At the ML-r²SCAN and r²SCAN+rVV10 level, Ac2GaN3 (space group P2_1/c, No. 14) shows an εs of 37.
According to ML-r²SCAN+rVV10, Cd2ZnSe3 (space group Imm2, No. 44) has an εs of 10.